# Surrogate-model predictions for real and hypothetical materials

We ran ML-r2SCAN meta-GGA on Mg2Ti2KrF14 (P-1) (remark: without LO-TO splitting) and found that its highest zone-center phonon frequency is 703 cm⁻¹.